Estimates for ideal, clean interfaces

compound, theory, remark, W_sep [J/m^2]
hexagonal Ta2AlC(0001) on rhombohedral LaCuO2(11-20), estimated r2SCAN+rVV10, this method failed a lab check: work of separation, 1.71
rhombohedral Cs2O(0001) on hexagonal GaS(0001), estimated r2SCAN+rVV10, -, 0.31
Fm-3m ErAs(100) on P41212 Ti5Si4(001), estimated r2SCAN+rVV10, -, 1.89
cubic RuAl(111) on trigonal Sc2C(0001), estimated r2SCAN+rVV10, -, 3.86
tetragonal Sn(100) on orthorhombic CsS(011), estimated r2SCAN+rVV10, this method failed a lab check: work of separation, 0.28
Pnma SrZrO3(101) on Fd-3m ZnAl2O4(100), estimated r2SCAN+rVV10, -, 2.38
tetragonal Ta2B(101) on perovskite YScO3(001), estimated r2SCAN+rVV10, this method failed a lab check: work of separation, 2.48
Pt(001) on Y2SiO5(001) (X2 oxyorthosilicate type), estimated r2SCAN+rVV10, this method failed a lab check: a work of adhesion's change between two substrates, 1.16
I-43d Sc4C3(110) on P2/c MgWO4(110), estimated r2SCAN+rVV10, -, 3.25
hexagonal MoC(11-20) on rhombohedral GaF3(0001), estimated r2SCAN+rVV10, this method failed a lab check: work of separation, 2.27
cubic TiIr3(110) on orthorhombic GdAlO3(001), estimated r2SCAN+rVV10, this method failed a lab check: work of separation, 3.07
β-Mo2N(101) on rhombohedral InF3(10-14), estimated r2SCAN+rVV10, this method failed a lab check: work of separation, 2.38
rhombohedral KErTe2(0001) on cubic GaP(111)B, estimated r2SCAN+rVV10, -, 0.58
cubic ZnS(110) on tetragonal LaOF(001), estimated r2SCAN+rVV10, -, 0.94
fcc Ag(111) on pyrochlore Ca2Nb2O7(110), estimated r2SCAN+rVV10, this method failed a lab check: work of separation, 0.49
cubic TiC(100) on rhombohedral BaSiF6(11-20), estimated r2SCAN+rVV10, this method failed a lab check: work of separation, 0.4
cubic ThN(111) on C15 HfMo2(111), estimated r2SCAN+rVV10, -, 3.73
cubic FeRh(100) on trigonal Ni2In3(10-10), estimated r2SCAN+rVV10, -, 3.32
cubic Mg3NF3(100) on orthorhombic SrHfO3(101), estimated r2SCAN+rVV10, -, 2.55
hexagonal La(0001) on rhombohedral RbHoSe2(10-14), estimated r2SCAN+rVV10, this method failed a lab check: work of separation, 1.11
tetragonal CaO2(001) on PbFCl-type LaSF(001), estimated r2SCAN+rVV10, -, 0.42
FeB-type ZrGe(110) on AuCu3-type TmIn3(110), estimated r2SCAN+rVV10, -, 1.96
orthorhombic Ni3B(001) on cubic Si(100), estimated r2SCAN+rVV10, this method failed a lab check: work of separation, 4.22
tetragonal Sn(101) on hexagonal VB2(10-11), estimated r2SCAN+rVV10, -, 1.64
fcc Al(110) on D03 LaMg3(110), estimated r2SCAN+rVV10, -, 1.9
Ni(001) on PdSi(111) (MnP type), estimated r2SCAN+rVV10, "this method has passed no lab check, and failed one on pairs that react", 4.17
P4/nmm LaOF(001) on F-43m ScAuSn(100), estimated r2SCAN+rVV10, -, 1.29
rock-salt NaI(110) on trigonal Li2ZrF6(10-10), estimated r2SCAN+rVV10, -, 0.23
orthorhombic AgCu2PS4(010) on post-perovskite CaPtO3(010), estimated r2SCAN+rVV10, -, 0.91
AgMg(110) on Sn-terminated CaSnO3(010) (orthorhombic perovskite type), estimated r2SCAN+rVV10, this method failed a lab check: a work of adhesion's change between two substrates, 2.08
Al(001) on KMgF3(110) (cubic perovskite type), estimated r2SCAN+rVV10, this method failed a lab check: a work of adhesion's change between two substrates, 0.58
tetragonal MnIr(110) on cubic ZnS(110), estimated r2SCAN+rVV10, this method failed a lab check: work of separation, 1.83